Values estimated by a neural network for real and hypothetical materials (not calculations).

| Compound | Symmetry | Functional | Result |
|---|---|---|---|
| K<sub>2</sub>CaPuAg<sub>2</sub>S<sub>9</sub> | P-1 | ML-r2SCAN+rVV10 | m<sub>h</sub> 2.4 m_0 |
| RbBa<sub>2</sub>SbO<sub>5</sub> | Immm | ML-DFT (r2SCAN) | m<sub>h</sub> 4 m_0 |
| Rb<sub>2</sub>TeOF<sub>4</sub> | Cmcm | ML-DFT (r2SCAN) | m<sub>h</sub> 21 m_0 |
| K<sub>4</sub>Zn<sub>2</sub>SnSi | Amm2 | ML-DFT (r2SCAN) | m<sub>h</sub> 1.0 m_0 |
| Sc2IrAl | F-43m | ML-DFT (r2SCAN) | m<sub>h</sub> 0.8 m_0 |
| SnB<sub>2</sub>S<sub>4</sub> | Cccm | ML-HSE06 with spin-orbit coupling where it matters, averaged at 300 K, over all directions | ⟨m<sub>h</sub>*⟩ (HSE06) 0.6 m_0 |
| Ra2ThO4 | I4/mmm | ML-DFT (r2SCAN) | m<sub>h</sub> 1.4 m_0 |
| BiTeSe | C2/m | ML-DFT (r2SCAN) | m<sub>h</sub> 0.26 m_0 |
| MnCu<sub>2</sub>Sb<sub>2</sub>(PO<sub>4</sub>)<sub>6</sub> | R-3 | ML-r2SCAN+U | m<sub>h</sub> 10 m_0 |
| Li<sub>3</sub>CoF<sub>6</sub> | Immm | ML-r2SCAN+U | m<sub>h</sub> 17 m_0 |
| Y<sub>2</sub>Ga<sub>3</sub>Fe<sub>2</sub>Ge<sub>3</sub>O<sub>13</sub> | P3m1 | ML-r2SCAN+U | m<sub>h</sub> 9 m_0 |
| BaSr<sub>2</sub>MnO<sub>5</sub> | I4/mcm | ML-r2SCAN+U | m<sub>h</sub> 4 m_0 |
| Ga2FeSe2S6 | Cc | ML-DFT (r2SCAN) | m<sub>h</sub> 5 m_0 |
| Sr<sub>2</sub>Sc<sub>2</sub>O<sub>5</sub> | Ima2 | ML-r2SCAN+rVV10 | m<sub>h</sub> 1.2 m_0 |
| Mn<sub>2</sub>AuF<sub>6</sub> | C2/m | ML-r2SCAN+rVV10 | m<sub>h</sub> 2.7 m_0 |
| C<sub>34</sub>H<sub>22</sub>P<sub>6</sub>O<sub>14</sub>V<sub>4</sub> | P-1 | ML-r2SCAN+rVV10 | m<sub>h</sub> 18 m_0 |
| Mg<sub>3</sub>AsN | Pm-3m | ML-r2SCAN+rVV10, averaged at 300 K | mean hole effective mass m<sub>h</sub>* 0.5 m_0 |
| CuZn2SO6 | C2/c | ML-DFT (r2SCAN) | m<sub>h</sub> 7 m_0 |
| C16H19BrHf2O | C2/c | ML-r2SCAN+rVV10 | m<sub>h</sub> 8 m_0 |
| LiAuC2 | P-6m2 | ML-DFT (r2SCAN) | m<sub>h</sub> 0.7 m_0 |
| CuCrF<sub>8</sub> | Cmcm | ML-r2SCAN+U | m<sub>h</sub> 10 m_0 |
| KNa<sub>2</sub>BiO<sub>4</sub> | C2/m | ML-DFT (r2SCAN) | m<sub>h</sub> 6 m_0 |
| AlS | P-6m2 | ML-r2SCAN+rVV10 | m<sub>h</sub> 0.7 m_0 |
| RaSn<sub>4</sub>O<sub>8</sub> | R-3m | ML-r2SCAN+U | m<sub>h</sub> 1.5 m_0 |